Machine-learning estimates, not calculations

crystal & functional & remark & work of separation [J/m²] \\
\hline
BaTe(100) (Fm-3m)/ZnAl2Se4(001) (I-4) interface & ML-predicted r2SCAN+rVV10 & - & 0.67 \\
P63/mmc Sm(0001) on Pm-3m TmTl(100) & ML-predicted r2SCAN+rVV10 & - & 2.26 \\
Pm-3m CsHgF3(100) on P212121 Ag2GeO3(001) & ML-predicted r2SCAN+rVV10 & - & 1.19 \\
ScSi(001) (Cmcm)/Pt(110) (Fm-3m) interface & ML-predicted r2SCAN+rVV10 & - & 5.03 \\
YTaO4(001) (P2/c)/CdP2(110) (Pna21) interface & ML-predicted r2SCAN+rVV10 & - & 0.67 \\
Hf(0001) on Ni2Si(101) (Co2Si structure) & ML-predicted r2SCAN+rVV10 & this method has passed no lab check, and failed one on pairs that react & 4.46 \\
P21/c Co2Al9(011) on P63/mmc Mo2GaC(0001) & ML-predicted r2SCAN+rVV10 & - & 4.31 \\
LiI(100) (Fm-3m)/KSmS2(10-14) (R-3m) interface & ML-predicted r2SCAN+rVV10 & - & 0.57 \\